Machine-learning estimates, not calculations

formula  case  functional  binding energy (positive if they attract) (Lu_Hf(-1) + N_i(-1) → Lu_Hf–N_i(-2)) [eV]
monoclinic HfO2  nearest-neighbour pair of a single Lu atom replacing Hf and one N atom in an interstitial position  surrogate HSE06  -0.07